# Estimates from a network trained on simulations for real and hypothetical materials (not calculations)

orthorhombic Mg3Ag4Al [Cmcm, #63] was studied in ML-r2SCAN meta-GGA, where its product of electrical resistivity ρ and carrier mean free path λ equals 12.2 ×10⁻¹⁶ Ω m².

Within ML-r2SCAN meta-GGA, tetragonal Ti4NbAu5 [P4/mmm, #123] is found to have a product of electrical resistivity ρ and carrier mean free path λ of 9.8 ×10⁻¹⁶ Ω m².

tetragonal CoRhMg [P4/nmm, #129] was studied in ML-r2SCAN meta-GGA, where its product of electrical resistivity ρ and carrier mean free path λ equals 11.7 ×10⁻¹⁶ Ω m².

Within ML-r2SCAN meta-GGA, orthorhombic CrPd3 [Pmmn, #59] is found to have a product of electrical resistivity ρ and carrier mean free path λ of 12.7 ×10⁻¹⁶ Ω m².

Within ML-r2SCAN meta-GGA, hexagonal CaN3Zn2 [P6/mmm, #191] is found to have a product of electrical resistivity ρ and carrier mean free path λ of 21.3 ×10⁻¹⁶ Ω m².

Within ML-r2SCAN meta-GGA, cubic Sr2Ca6Rh [Fm-3m, #225] is found to have a product of electrical resistivity ρ and carrier mean free path λ of 24.7 ×10⁻¹⁶ Ω m².

trigonal Sc2Zr3N4 [P-3m1, #164] was studied in ML-r2SCAN meta-GGA, where its product of electrical resistivity ρ and carrier mean free path λ equals 22.2 ×10⁻¹⁶ Ω m².

Within ML-r2SCAN meta-GGA, rhombohedral Mg6Ga8Al [R-3, #148] is found to have a product of electrical resistivity ρ and carrier mean free path λ of 12.5 ×10⁻¹⁶ Ω m².